Surrogate-model predictions

Formula  Space group  System  Method  Migration barrier [eV]
BeO  P6_3mc  migration of the Nb interstitial, wurtzite, q = +2  ML-r2SCAN meta-GGA  1.98